Approximate values from a learned model for possibly hypothetical materials

We ran ML-r2SCAN meta-GGA on glassy Pd80Ni9H11 (2.167 g/cc) (remark: a learned potential made the glass) and found that its ε(0) is 16.1.

When glassy Ge57Sn20Te23 is calculated with ML-r2SCAN meta-GGA (remark: a learned potential made the glass), the ε(0) is 32.3.

When amorphous Ge51Sb6Se24Te19 is calculated with ML-r2SCAN meta-GGA (remark: a learned potential made the glass), the ε(0) is 26.4.

We ran ML-r2SCAN meta-GGA on glassy 72.6SiO2–11.7Bi2O3–15.6TiO2 (mol%) (remark: a learned potential made the glass) and found that its ε(0) is 7.9.

We ran ML-r2SCAN meta-GGA on amorphous Al59Si22B19 oxynitride with 60% N (remark: a learned potential made the glass) and found that its ε(0) is 8.6.

We ran ML-r2SCAN meta-GGA on glassy Zr0.62Hf0.38O0.839N0.774 (remark: a learned potential made the glass) and found that its ε(0) is 27.9.

When glassy 30.2In2O3–28.4Al2O3–13.8Ga2O3–27.6SnO2 (mol%) is calculated with ML-r2SCAN meta-GGA (remark: a learned potential made the glass), the ε(0) is 12.7.

We ran ML-r2SCAN meta-GGA on glassy 39.1In2O3–34.6ZnO–11.3Al2O3–15GeO2 (mol%) (remark: a learned potential made the glass) and found that its ε(0) is 13.7.

When glassy B0.74Li0.26O0.902N0.225 is calculated with ML-r2SCAN meta-GGA (remark: a learned potential made the glass), the ε(0) is 5.18.

We ran ML-r2SCAN meta-GGA on amorphous Lu64Y27Ti9 oxide (remark: a learned potential made the glass) and found that its ε(0) is 17.1.

When glassy 87TiO2–13Bi2O3 (mol%) is calculated with ML-r2SCAN meta-GGA (remark: a learned potential made the glass), the ε(0) is 32.8.

When glassy N50H23P14Si13 (2.051 g/cc) is calculated with ML-r2SCAN meta-GGA (remark: a learned potential made the glass), the ε(0) is 5.27.

When amorphous Si20Ge10S34Se36 is calculated with ML-r2SCAN meta-GGA (remark: a learned potential made the glass), the ε(0) is 5.57.

When amorphous Ge21Si6S52Te21 is calculated with ML-r2SCAN meta-GGA (remark: a learned potential made the glass), the ε(0) is 8.6.

We ran ML-r2SCAN meta-GGA on glassy 64.8HfO2–23.5TiO2–6.1Nb2O5–5.6Al2O3 (mol%) (remark: a learned potential made the glass) and found that its ε(0) is 20.2.

When glassy 80.2ZnO–7In2O3–12.8SnO2 (mol%) is calculated with ML-r2SCAN meta-GGA (remark: a learned potential made the glass), the ε(0) is 13.8.

When glassy 90.5B2O3–9.5HfO2 (mol%) is calculated with ML-r2SCAN meta-GGA (remark: a learned potential made the glass), the ε(0) is 4.01.

When glassy 69Y2O3–31Al2O3 (mol%) is calculated with ML-r2SCAN meta-GGA (remark: a learned potential made the glass), the ε(0) is 15.6.

When amorphous W64Te36 oxide is calculated with ML-r2SCAN meta-GGA (remark: a learned potential made the glass), the ε(0) is 17.8.

When amorphous Si53Al47 oxide is calculated with ML-r2SCAN meta-GGA (remark: a learned potential made the glass), the ε(0) is 5.46.

We ran ML-r2SCAN meta-GGA on amorphous Hf53Au41Si6 oxide (remark: a learned potential made the glass) and found that its ε(0) is 17.1.

We ran ML-r2SCAN meta-GGA on amorphous Si92Zr8 oxynitride with 75% N (remark: a learned potential made the glass) and found that its ε(0) is 8.7.

We ran ML-r2SCAN meta-GGA on amorphous B56Ca44 oxide (remark: a learned potential made the glass) and found that its ε(0) is 8.6.

When glassy 34.2B2O3–41.6HfO2–24.2CaO (mol%) is calculated with ML-r2SCAN meta-GGA (remark: a learned potential made the glass), the ε(0) is 9.9.

We ran ML-r2SCAN meta-GGA on glassy 63.9Al2O3–21.8SiO2–10.1HfO2–4.2La2O3 (mol%) (remark: a learned potential made the glass) and found that its ε(0) is 9.4.

When glassy 44.9Al2O3–33.3SiO2–21.7HfO2 (mol%) is calculated with ML-r2SCAN meta-GGA (remark: a learned potential made the glass), the ε(0) is 8.6.

When glassy 47.1B2O3–29.4SiO2–23.5GeO2 (mol%) is calculated with ML-r2SCAN meta-GGA (remark: a learned potential made the glass), the ε(0) is 3.86.

We ran ML-r2SCAN meta-GGA on amorphous Si82La12Al6 oxynitride with 19% N (remark: a learned potential made the glass) and found that its ε(0) is 7.18.

When amorphous Y52Si48 oxynitride with 48% N is calculated with ML-r2SCAN meta-GGA (remark: a learned potential made the glass), the ε(0) is 14.8.

When glassy H44C29Si17O10 (2.470 g/cc) is calculated with ML-r2SCAN meta-GGA (remark: a learned potential made the glass), the ε(0) is 6.13.

When amorphous Li61Mo39 oxide is calculated with ML-r2SCAN meta-GGA (remark: a learned potential made the glass), the ε(0) is 11.6.

We ran ML-r2SCAN meta-GGA on amorphous Si33Ta31B19Zr17 oxide (remark: a learned potential made the glass) and found that its ε(0) is 9.3.